Approximate values from a learned model for possibly hypothetical materials:

Ag4AlSO6 [C2, monoclinic]
functional: ML-hybrid DFT (HSE06)
estimated band gap: 0.05 eV

Zn3Mn5O8 [R-3m]
functional: ML-r2SCAN+U
bulk modulus: 168 GPa

K2CuCl3 [Pnma, orthorhombic]
functional: ML-r2SCAN+rVV10
hole mass: 9.1 m_e

BaSrSmSbO6 [I222, orthorhombic]
functional: ML-DFT (r2SCAN)
electronic permittivity by r2SCAN: 3.84

Ca2La3Al20Au10 [Pnma, orthorhombic]
functional: ML-DFT (r2SCAN)
estimated band gap: 0.00 eV

Os3O8 [Cmmm, orthorhombic]
functional: ML-DFT (r2SCAN)
plasma frequency: 2.67 eV

Sn70In17Si13 metallic glass
functional: ML-DFT (r2SCAN)
remark: a learned potential made the glass
static dielectric constant: 25.7

La2CaO4 [C2/m, monoclinic]
functional: ML-r2SCAN+U, with HSE06's ε∞
static dielectric constant: 22.3

B1 NdTe(100) deposited on hexagonal InN(10-10)
functional: ML-r2SCAN+rVV10 with HSE06 band edges
remark: this method failed a lab check; 4f levels left out
electron barrier: -0.85 eV

Ru2P on a GaN(000-1) substrate
functional: ML-r2SCAN with HSE06 band edges
remark: this method failed a lab check
electron barrier: 1.10 eV

Y24Al7MoO48 [P1, triclinic], substitutional Si on the Al site
functional: ML-DD-RSH-CAM
remark: further charges may be stable
transition level above valence band (0/-1): 4.70 eV

FeSi-type PdGa(110) deposited on orthorhombic Ag3AsS4(010)
functional: ML-r2SCAN+rVV10 with HSE06 band edges
remark: this method failed a lab check
electron barrier: 0.61 eV

CsAgBaSe2 [Cmme]
functional: ML-r2SCAN+rVV10
estimated band gap: 2.19 eV

amorphous 37.9Ta2O5·62.1ZrO2
functional: ML-r2SCAN+rVV10
remark: a learned potential made the glass
formation energy: -3.30 eV/atom

LiLaGeO4 [Pbcn, orthorhombic]
functional: ML-hybrid DFT (HSE06)
estimated band gap: 5.85 eV

crystalline IrHf on amorphous Al2O3
functional: ML-DFT (r2SCAN)
remark: a learned potential made the glass; this method failed a lab check
effective work function: 3.96 eV